Estimates for ideal, clean interfaces

| crystal | functional | remark | W_sep [J/m^2] |
|---|---|---|---|
| NbSi₂ (101̄0) on a CaF₂ (111) substrate | estimated r²SCAN+rVV10 | this method failed a lab check: work of separation | 0.84 |